These calculated values have been blurred a little, so none is exact

| crystal | space group | system | theory | remark | result |
|---|---|---|---|---|---|
| monoclinic HfO2 | P21/c | carbon replacing an oxygen atom paired with substitutional silicon on the hafnium sublattice | approximate HSE06 | - | energy gain upon C_O(+2) + Si_Hf(0) → C_O–Si_Hf(+2) 3.22 eV |
| β-Ga2O3 | C2/m | carbon atom occupying an oxygen site next to zirconium substituting for gallium | approximate HSE06 | - | binding energy (attraction positive) for C_O(-2) + Zr_Ga(+1) → C_O–Zr_Ga(-1) 0.17 eV |
| quartz (SiO2) | P3221 | H at an interstitial site and substitutional B on the Si site side by side | approximate HSE06 | B_Si–H_i(-2) is lower with its parts further apart; the host may rearrange around B_Si–H_i(-2) | binding energy of the -2 complex -0.92 eV |
| Si-I | - | nearest-neighbor pair of interstitial Ni and an As_Si substitution | approximate HSE06 | - | Fermi-level-dependent binding energy at mid-gap 0.27 eV |
| InGaZnO4 | P2/m | 1NN complex of one Mg atom in place of a host Zn atom with one F atom in an interstitial position, an ordered alloy | approximate HSE06 | Mg_Zn–F_i can rearrange into a lower defect; F_i can rearrange into a lower defect | binding energy (Fermi level at the valence band's top) -0.03 eV |
| SiGe, ordered as zinc blende (the real alloy is random) | - | vacancy of Si next to a vacancy of Si | approximate HSE06 | v_Si–v_Si(+1) can rearrange into a lower defect; v_Si–v_Si can rearrange into a lower defect | pair binding energy (v_Si(0) + v_Si(+1) → v_Si–v_Si(+1)) 0.87 eV |
| cuprite Cu2O | - | Mg-on-Cu substitution immediately neighbouring interstitial H | approximate HSE06 | the host may rearrange around Mg_Cu–H_i(0); the host may rearrange around Mg_Cu(-1); the host may rearrange around H_i(-1) | binding energy evaluated at the conduction band's bottom 1.66 eV |
| h-BN | P63/mmc | B_N substitution beside an Al_B substitution | approximate HSE06 | - | binding energy evaluated at mid-gap 0.65 eV |
| rock-salt MgO | - | N_O-Ti_Mg complex | approximate HSE06 | - | pair binding energy (N_O(0) + Ti_Mg(+2) → N_O–Ti_Mg(+2)) 0.23 eV |
| wurtzite GaN | - | Ca replacing a Ga atom paired with F at a N site | approximate HSE06 | - | binding energy of the complex formed via Ca_Ga(-1) + F_N(0) → Ca_Ga–F_N(-1) 0.57 eV |
| bixbyite In2O3 | Ia-3 | nearest-neighbour configuration of Ga on the In sublattice and one Zn atom in place of a host In atom | approximate HSE06 | - | charge-conserving binding energy for Ga_In(0) + Zn_In(0) → Ga_In–Zn_In(0) 0.15 eV |
| wurtzite AlN | - | nearest-neighbor pair of interstitial nitrogen and a hafnium atom occupying an aluminum site | approximate HSE06 | - | energy released by the reaction Hf_Al(+1) + N_i(-3) → Hf_Al–N_i(-2) 3.01 eV |
| 4H-SiC | - | Mg substituting for Si with B on the Si sublattice as its nearest neighbour | approximate HSE06 | B_Si–Mg_Si can rearrange into a lower defect | binding energy (positive if they attract) (B_Si(-1) + Mg_Si(+1) → B_Si–Mg_Si(0)) 1.1 eV |
| monoclinic ZrO2 | - | F atom at an interstitial site beside Ge at a Zr site | approximate HSE06 | Ge_Zr–F_i can rearrange into a lower defect; the host may rearrange around F_i(0); F_i can rearrange into a lower defect | binding energy for all-neutral constituents 0.37 eV |
| rutile GeO2 | - | F on O's site next to a vacancy of O | approximate HSE06 | - | complex binding energy with E_F at mid-gap -0.69 eV |
| β-Si3N4 | P63/m | C_Si-V_Si pair | approximate HSE06 | C_Si–v_Si(+2) can rearrange into a lower defect; the host may rearrange around C_Si–v_Si(+2); C_Si–v_Si can rearrange into a lower defect; v_Si can rearrange into a lower defect | stabilization energy of the pair in C_Si(+1) + v_Si(0) + h⁺ → C_Si–v_Si(+2) 2.73 eV |
| wurtzite ZnO | - | complex of a N atom occupying an O site and a Zn_i interstitial | approximate HSE06 | - | binding energy when E_F lies at the conduction band's bottom 1.44 eV |
| θ-Al2O3 | - | N on O's site next to a vacancy of Al | approximate HSE06 | N_O–v_Al can rearrange into a lower defect | pair binding energy at total charge +1 4.49 eV |
| 2H-MoS2 | P63/mmc | Mo vacancy directly beside the Mo monovacancy | approximate HSE06 | v_Mo–v_Mo can rearrange into a lower defect | binding energy (Fermi level at mid-gap) 2.26 eV |
| HfZrO4 | Pc | 1NN complex of the La-on-Hf substitution with Sr occupying one Hf site, an ordered alloy | approximate HSE06 | the host may rearrange around La_Hf–Sr_Hf(+2); the host may rearrange around La_Hf(+1); the host may rearrange around Sr_Hf(+1) | binding energy (positive if they attract) (La_Hf(+1) + Sr_Hf(+1) → La_Hf–Sr_Hf(+2)) 0.39 eV |
| zinc-blende GaAs | F-43m | Cu on Ga's site next to In on Ga's site | approximate HSE06 | - | binding energy (positive if they attract) (between neutral defects) -0.04 eV |
| rutile (TiO2) | - | nearest-neighbor pair of a vacancy on the O site and Nb at a Ti site | approximate HSE06 | sensitive to the host's soft mode | association energy for Nb_Ti(0) + v_O(0) → Nb_Ti–v_O(0) -0.09 eV |
| tetragonal SrTiO3 | - | complex of Al occupying one Ti site and one La atom in place of a host Sr atom at nearest-neighbour separation | approximate HSE06 | sensitive to the host's soft mode; the perfect host can distort, which the reference lacks | binding energy (positive if they attract) (Al_Ti(+1) + La_Sr(+1) → Al_Ti–La_Sr(+2)) 0.2 eV |
| sinoite (Si2N2O) | - | nearest-neighbor pair of a N_O substitution and substitutional Al on the Si sublattice | approximate HSE06 | - | charge-conserving binding energy for Al_Si(0) + N_O(0) → Al_Si–N_O(0) -0.06 eV |